Compound & Space group & System & Theory & Remark & Result \\
\hline
amorphous aluminum calcium boron lanthanum oxynitride (Ca/(Al+Ca+B+La) = 0.16, B/(Al+Ca+B+La) = 0.13, La/(Al+Ca+B+La) = 0.13, N/(N+O) = 0.42) & - & - & ML-r2SCAN with HSE06's shift & a learned potential made the glass; this method failed a lab check & estimated Tauc gap 4.31 eV \\
Y3In5 & Cmcm & - & ML-r2SCAN & - & phonon-limited resistivity at 300 K 44.8 μΩ cm \\
Ni3Au on top of amorphous Al2O3, with 7 O/nm² at the interface & - & - & ML-r2SCAN & a learned potential made the glass; this method failed a lab check & effective work function 6.09 eV \\
BeNb2AlV2Ni2 & P1 & - & ML-r2SCAN & - & bulk modulus 177 GPa \\
Ag4Al2AsSi2 & C2/m & (100) surface & an ML model of the study of adsorption in HSE06 (starting from r2SCAN's structures) & - & adsorption energy of OH by HSE06 -0.64 eV \\
a-Sn0.54Al0.46O1.77 & - & - & ML-r2SCAN & a learned potential made the glass & static dielectric constant 12.3 \\
WTaV & Imma & - & ML-r2SCAN & - & estimated band gap 0.00 eV \\
Cs10Hf2SnSe8S3 & P42/mnm & - & ML-r2SCAN+rVV10 & without LO-TO splitting & top optical phonon 363 cm-1 \\
LaBi5Sb2S12 & P21/m & - & ML-r2SCAN+rVV10 & - & mean electron mass 0.43 m_e \\
Zr & P6/mmm & dilute Mn solute & ML-r2SCAN & - & heat of solution from its element 0.37 eV \\
Ta2Ru2Si2C & C2/m & (001) surface & ML-r2SCAN & - & surface energy 2.08 J/m2 \\
F-terminated diamond(110) covered by Lu3Si5 & - & - & ML-r2SCAN with HSE06 band edges & this method failed a lab check & electron barrier 0.90 eV \\
benitoite-type BaTiGe3O9 & - & - & ML-r2SCAN & - & mean electron mass 2.61 m_e \\
RbPtTaMo4O9 & P4mm & - & ML-r2SCAN & - & bulk modulus 184 GPa \\
a-Mg0.64Hf0.22Sc0.14O1.29 & - & - & ML-r2SCAN+rVV10 & a learned potential made the glass & formation energy -3.25 eV/atom \\
rhombohedral perovskite-structured LaAlO3(11−20) with a Ca(111) overlayer & - & - & ML-r2SCAN+rVV10 & this method failed a lab check & work of separation 1.29 J/m² \\